Values estimated by a neural network for materials that may not exist (not simulated directly).

junction between KNbO₃ and BiAl₀.₂₅Sc₀.₇₅O₃ on a (001) KNbO₃ substrate by an ML model of a dielectric-dependent hybrid with spin–orbit coupling (remark: this method failed a lab check) -> E_v(KNbO₃) - E_v(BiAl₀.₂₅Sc₀.₇₅O₃) -0.70 eV
junction between Sr₀.₅Pb₀.₅HfO₃ and NaTa₀.₅Sb₀.₅O₃ on a (001) Sr₀.₅Ca₀.₅Zr₀.₅Ti₀.₅O₃ substrate by an ML model of a dielectric-dependent hybrid with spin–orbit coupling (remark: this method failed a lab check) -> E_v(Sr₀.₅Pb₀.₅HfO₃) - E_v(NaTa₀.₅Sb₀.₅O₃) 1.40 eV
CaHf0.5Ti0.5O3/NaNbO3 on SrTiO3(001) by an ML model of a dielectric-dependent hybrid with spin–orbit coupling (remark: this method failed a lab check) -> E_v(CaHf₀.₅Ti₀.₅O₃) - E_v(NaNbO₃) -0.09 eV
junction between β-Al₁.₂₅In₀.₅Ga₀.₂₅O₃ and β-AlIn₀.₅Ga₀.₅O₃ on a (010) β-Ga₂O₃ substrate by an ML model of a dielectric-dependent hybrid with spin–orbit coupling (remark: this method failed a lab check) -> E_v(β-Al₁.₂₅In₀.₅Ga₀.₂₅O₃) - E_v(β-AlIn₀.₅Ga₀.₅O₃) -0.09 eV
junction between SrSn₀.₅Ti₀.₅O₃ and LaScO₃ on a (001) YIn₀.₇₅Lu₀.₂₅O₃ substrate by an ML model of a dielectric-dependent hybrid with spin–orbit coupling (remark: this method failed a lab check) -> E_v(SrSn₀.₅Ti₀.₅O₃) - E_v(LaScO₃) -0.24 eV
junction between La₀.₅Y₀.₅Al₀.₅Sc₀.₅O₃ and KNbO₃ on a (001) KSbO₃ substrate by an ML model of a dielectric-dependent hybrid with spin–orbit coupling (remark: this method failed a lab check) -> E_v(La₀.₅Y₀.₅Al₀.₅Sc₀.₅O₃) - E_v(KNbO₃) -0.15 eV
junction between K₀.₅Na₀.₅TaO₃ and PbZr₀.₂₅Ge₀.₇₅O₃ on a (001) La₀.₅Bi₀.₅ScO₃ substrate by an ML model of a dielectric-dependent hybrid with spin–orbit coupling (remark: this method failed a lab check) -> E_v(K₀.₅Na₀.₅TaO₃) - E_v(PbZr₀.₂₅Ge₀.₇₅O₃) -0.78 eV
junction between SrSnO₃ and KTa₀.₇₅Sb₀.₂₅O₃ on a (001) LaAl₀.₂₅In₀.₇₅O₃ substrate by an ML model of a dielectric-dependent hybrid with spin–orbit coupling (remark: this method failed a lab check) -> E_v(SrSnO₃) - E_v(KTa₀.₇₅Sb₀.₂₅O₃) -0.32 eV
junction between CaZr₀.₂₅Sn₀.₇₅O₃ and SrZrO₃ on a (001) BaSnO₃ substrate by an ML model of a dielectric-dependent hybrid with spin–orbit coupling (remark: this method failed a lab check) -> E_v(CaZr₀.₂₅Sn₀.₇₅O₃) - E_v(SrZrO₃) -0.08 eV
β-Ga2O3/β-Al1.5In0.5O3 on β-Al0.75In0.25GaO3(001) by an ML model of a dielectric-dependent hybrid with spin–orbit coupling (remark: this method failed a lab check) -> E_v(β-Ga₂O₃) - E_v(β-Al₁.₅In₀.₅O₃) 0.26 eV
junction between β-Al₁.₅In₀.₅O₃ and β-AlIn₀.₂₅Ga₀.₇₅O₃ on a (010) β-Al₁.₅In₀.₂₅Ga₀.₂₅O₃ substrate by an ML model of a dielectric-dependent hybrid with spin–orbit coupling (remark: this method failed a lab check) -> E_v(β-Al₁.₅In₀.₅O₃) - E_v(β-AlIn₀.₂₅Ga₀.₇₅O₃) -0.14 eV
junction between PbHf₀.₇₅Ti₀.₂₅O₃ and K₀.₅Ag₀.₅NbO₃ on a (001) AgTaO₃ substrate by an ML model of a dielectric-dependent hybrid with spin–orbit coupling (remark: this method failed a lab check) -> E_v(PbHf₀.₇₅Ti₀.₂₅O₃) - E_v(K₀.₅Ag₀.₅NbO₃) 0.56 eV
β-Al0.25In0.5Ga1.25O3/β-In0.25Ga1.75O3 on β-Al0.5Ga1.5O3(001) by an ML model of a dielectric-dependent hybrid with spin–orbit coupling (remark: this method failed a lab check) -> E_v(β-Al₀.₂₅In₀.₅Ga₁.₂₅O₃) - E_v(β-In₀.₂₅Ga₁.₇₅O₃) 0.20 eV
β-Al0.5In0.25Ga1.25O3/β-Al1.25In0.5Ga0.25O3 on β-Al0.75Ga1.25O3(−201) by an ML model of a dielectric-dependent hybrid with spin–orbit coupling (remark: this method failed a lab check) -> E_v(β-Al₀.₅In₀.₂₅Ga₁.₂₅O₃) - E_v(β-Al₁.₂₅In₀.₅Ga₀.₂₅O₃) 0.04 eV
junction between CaGeO₃ and PbGeO₃ on a (001) K₀.₅Ag₀.₅Ta₀.₇₅Sb₀.₂₅O₃ substrate by an ML model of a dielectric-dependent hybrid with spin–orbit coupling (remark: this method failed a lab check) -> E_v(CaGeO₃) - E_v(PbGeO₃) -0.94 eV
junction between β-Al₀.₇₅In₀.₅Ga₀.₇₅O₃ and β-Al₁.₂₅In₀.₅Ga₀.₂₅O₃ on a (001) β-Ga₂O₃ substrate by an ML model of a dielectric-dependent hybrid with spin–orbit coupling (remark: this method failed a lab check) -> E_v(β-Al₀.₇₅In₀.₅Ga₀.₇₅O₃) - E_v(β-Al₁.₂₅In₀.₅Ga₀.₂₅O₃) 0.22 eV